| Crystal | Space group | Method | Estimated band gap [eV] |
|---|---|---|---|
| Ba2Sr2SiTe2 | I212121 | ML-HSE06 hybrid DFT | 1.11 |
| hexagonal Sr2Mg3O4F2 | #187 | ML-HSE06 hybrid DFT | 4.63 |